Output of a DFT surrogate (not calculations)

ML-DFT-r2SCAN gives the cobalt gallium germanide CoGaGe2 [I-43m, cubic] an αV/3 at 300 K of 13.9 ppm/K. ML-DFT-r2SCAN gives the N-terminated diamond(110)/Zr5Ge3 interface an interfacial energy per unit area (γ_int) of 4.71 J m-2. ML-DFT (LDA) predicts that the indium hafnium titanium nitride In2Hf5TiN8 [P4/mmm, tetragonal] has an estimated electronic band gap of 0.00 eV. ML-DFT-r2SCAN predicts that Ba5Ca4Mg2 [Pbam] has an estimated electronic band gap of 0.00 eV. ML-DFT-r2SCAN predicts that the Cu-Au-Zn compound Cu2Au3Zn6 [Cmmm, orthorhombic] has an intraband plasma frequency of 7.35 eV. ML-DFT-r2SCAN gives the Hf-Rh-Co compound Hf4RhCo [I422, tetragonal] a B0 of 141 GPa. an ML model of the study of a defect (r²SCAN, against HSE06's band edges) predicts that an O dopant on a S site in BaCu2GeS4 [P3121, trigonal] (remark: further charges may be stable) has an E_form (mid-gap Fermi level, growth conditions favoring the defect) of 0.92 eV. ML-r²SCAN+rVV10 with HSE06 band edges predicts that I-42m Cu2HgSiTe4(103) on P42/mnm MgTa2O6(100) has a band offset VBM(Cu2HgSiTe4) − VBM(MgTa2O6) of 3.83 eV. ML-DFT-HSE06 gives an O vacancy in gallium iron molybdenum oxide GaFeMoO6 [I41/amd, tetragonal] (remark: further charges may be stable) a donor level (+/0) above Ev of 2.90 eV. ML-r²SCAN+rVV10 predicts that Cu2NiBS4 [I-4] has an intraband plasma frequency of 1.33 eV. ML-r²SCAN+rVV10 gives a-Te89Se9As2 (remark: a learned potential made the glass) a formation energy E_f of 0.12 eV/atom. ML-DFT-r2SCAN gives Fe62B24Ta14 metallic glass (remark: a learned potential made the glass) a dens. of 9.40 g/cm^3.